At the ML-r2SCAN level, the (311) surface of TiRh2 (Fd-3m) shows an E$_{ads}$ of CO (r2SCAN) of -2.43 eV.
At the ML model of the study of adsorption in HSE06+D4 (starting from r2SCAN's structures) level, the (001) face of HgCuAgSiTe$_{4}$ (#82) shows an energy of adsorption of OH from the D4-corrected HSE06 hybrid functional of 0.81 eV.
According to ML-r2SCAN, the (114) face of scandium indium antimonide Sc$_{5}$In$_{2}$Sb (#139) has a hydrogen adsorption energy calculated with the r²SCAN functional of -1.33 eV.
At the ML model of the study of adsorption in HSE06+D4 (starting from r2SCAN's structures) level, the (110) face of copper indium selenide CuInSe$_{2}$ (#122) shows an adsorption energy ΔE_H calculated with HSE06+D4 of 0.63 eV.
At the ML-RPBE level, the (100) face of copper gallium indium telluride Cu$_{2}$GaInTe$_{4}$ (#82) shows a hydrogen adsorption energy calculated with the RPBE functional of -0.01 eV.
At the ML-RPBE level, the (210) face of Mo-Rh compound MoRh$_{7}$ (#5) shows a nitrogen adsorption energy calculated with the RPBE functional of -0.58 eV.
According to ML-r2SCAN, the (11$\bar{2}$8) face of SnZr$_{4}$C$_{2}$As (#187) has an E$_{ads}$ of NH$_{3}$ (r2SCAN) of -1.36 eV.
At the ML model of the study of adsorption in HSE06+D4 (starting from r2SCAN's structures) level, the (130) face of hafnium manganese gallium nitride Hf$_{2}$MnGaN (#63) shows an adsorption energy ΔE_H calculated with HSE06+D4 of -1.17 eV.
According to ML-r2SCAN, the (100) surface of SrGa4O7 (C2/c) has an oxygen adsorption energy calculated with the r²SCAN functional of 2.24 eV.
According to an ML model of the study of adsorption in HSE06+D4 (starting from r2SCAN's structures), the (131) face of HfCa$_{3}$P$_{2}$S$_{2}$ (#65) has an energy of adsorption of OH from the D4-corrected HSE06 hybrid functional of -0.45 eV.
At the ML model of the study of adsorption in HSE06 (starting from r2SCAN+rVV10's structures) level, the (0001) face of lithium praseodymium sulfide LiPrS$_{2}$ (#166) shows a CO adsorption energy (HSE06) of -0.20 eV.
According to an ML model of the study of adsorption in HSE06 (starting from r2SCAN's structures), the (021) surface of MgB2C (Cmcm) has a CO adsorption energy (HSE06) of -1.39 eV.